Estimates for ideal, clean interfaces

formula  functional  remark  interfacial work of separation [J m-2]
hexagonal Re (10-10) covered by rutile RuO2 (101)  estimated r2SCAN+rVV10  -  3.88
monoclinic ZrTe3 (10-1) covered by hexagonal Zr5Ge3 (10-10)  estimated r2SCAN+rVV10  -  2.54
hexagonal K3Sb (0001) covered by orthorhombic AlInN2 (100) [wurtzite (11-20)]  estimated r2SCAN+rVV10  -  0.64
orthorhombic MoO3 (100) covered by kesterite Cu2ZnSnS4 (100)  estimated r2SCAN+rVV10  -  0.29
trigonal Zr5Te6 (10-11) covered by hexagonal La10Si8O3 (10-10)  estimated r2SCAN+rVV10  -  1.3
NaTl-type LiGa (111) covered by orthorhombic Zr3AlN (001)  estimated r2SCAN+rVV10  -  2.01
orthorhombic perovskite NaMgF3 (001) covered by fcc Pt (110)  estimated r2SCAN+rVV10  this method failed a lab check: work of separation  0.68
Pm-3m TmAu(110) on Cmmm CdUO4(010)  estimated r2SCAN+rVV10  this method failed a lab check: work of separation  2.43
antifluorite Mg2Si (110) covered by tetragonal Ba2PbO4 (001)  estimated r2SCAN+rVV10  -  1.79
orthorhombic PdSe2 (001) covered by pyrite-type PdAs2 (110)  estimated r2SCAN+rVV10  this method failed a lab check: work of separation  0.62
orthorhombic YFeO3 (100) covered by monoclinic ScNbO4 (110)  estimated r2SCAN+rVV10  -  2.16
orthorhombic PdSi (101) covered by cubic Fe (110)  estimated r2SCAN+rVV10  -  3.69
film of Li (110) on LaScO3 (001)  estimated r2SCAN+rVV10  this method failed a lab check: a work of adhesion's change between two substrates  1.14
xenotime TbPO4 (110) covered by cubic SrTl (110)  estimated r2SCAN+rVV10  this method failed a lab check: work of separation  0.92
Fm-3m Ac(110) on Fd-3m ZnAl2S4(110)  estimated r2SCAN+rVV10  this method failed a lab check: work of separation  1.76
hexagonal LaCu2 (10-11) covered by AlB2-type ThNi2 (0001)  estimated r2SCAN+rVV10  -  3.24